Estimates for ideal, clean interfaces

1. Im-3m Ta(110) on a P4/mbm Ta3B2(100) substrate: estimated r²SCAN+rVV10 work of separation W_sep 5.27 J m-2
2. Pm-3m PrMg(110) on Fm-3m Rb2O(110): estimated r²SCAN+rVV10 (remark: this method failed a lab check: work of separation) work of separation W_sep 1.07 J m-2
3. Pmmn Ag3Sn(100) on an I4/mcm CuAl2(101) substrate: estimated r²SCAN+rVV10 work of separation W_sep 1.85 J m-2
4. rock salt-type ZrN(110) with a Sc(0001) overlayer: estimated r²SCAN+rVV10 (remark: this method has passed no lab check, and failed one on pairs that react) work of separation W_sep 3.71 J m-2